Formula; Symmetry; Case; Functional; Median relaxation time τ of the heat carriers [ps]
orthorhombic BaAcAgS3; Cmcm, orthorhombic; absolute temperature 300 K; ML-r2SCAN+rVV10; 9.9
monoclinic SrMo2O7; C2/c, monoclinic; absolute temperature 300 K; ML-r2SCAN meta-GGA; 2.15